Properties predicted by machine learning for materials that may not exist (not simulated directly).

Calculations on As4Ba3Si2 [C2/c] with ML-r2SCAN with spin–orbit coupling yield a spin splitting of the conduction band of 0 meV. Calculations on Li2TlZnI2Cl3 [Pmc21] with ML-r2SCAN+rVV10 shifted to the HSE06 gap yield an optical absorption edge at 10 μm⁻¹ (direct transitions only) of 4.9 eV. Calculations on LiGaCu3GeF14 [P-1] with ML-r2SCAN+U yield an effective mass of electrons along the crystallographic c axis of 16 mₑ. Calculations on Zn0.3125Cd0.6875Se/In0.9375Al0.0625P on Zn0.625Cd0.375Se(001) with ML-HSE06 with spin–orbit coupling yield an estimated band gap of In0.9375Al0.0625P of 1.5 eV. Calculations on AsBi4Y5 [I4/mmm] with ML-r2SCAN+rVV10 yield an imaginary dielectric function ε_2 (interband only) at 0.75 eV of 6. Calculations on CrCuV4W11 [Imm2] with ML-r2SCAN meta-GGA yield an estimated band-gap energy (incl. SOC) of 0.0 eV. With ML-r2SCAN+U and HSE06, we obtain for AsMgMnO5 [Cc] a largest longitudinal piezoelectric modulus d of 5 pC/N. With ML-r2SCAN meta-GGA, we obtain for La6O14Zr [P-1] a polaron effective mass m*_p (electron) of 5 mₑ. Calculations on Ag4BiLa2Sn [P-3m1] with ML-r2SCAN meta-GGA yield a root-mean-square Fermi velocity of 4.7 ×10⁵ m/s. With ML-r2SCAN meta-GGA, we obtain for CLa2O [R-3m] a D(E_F) of 0.054 per eV per atom. With ML-r2SCAN+rVV10, we obtain for CaGa2Se4 [Cccm] a zero-point vibrational energy of 28 meV/atom. With ML-r2SCAN with spin–orbit coupling, we obtain for Ba4Ga3O12RuSc [P-1] a linear spin-splitting coefficient of the conduction band of 0.000 eV Å. Calculations on Fr2NaCd2InP6 [C222] with ML-r2SCAN+rVV10 shifted to the HSE06 gap yield a birefringence value (Δn) at λ = 589 nm of 0.4. Calculations on Ni4RhRu [P4/mmm] with ML-r2SCAN meta-GGA yield a reflectivity for light of wavelength 650 nm of 75 %. With ML-r2SCAN+U shifted to the HSE06 gap, we obtain for Ca5Mn4O9 [Cm] a theoretical maximum power conversion efficiency of a 0.5 μm thick solar cell from direct absorption of 0 %. Calculations on Bi3PbTl4 [I4/mmm] with ML-r2SCAN meta-GGA yield a ρλ product along the best axis of 13 ×10⁻¹⁶ Ω m².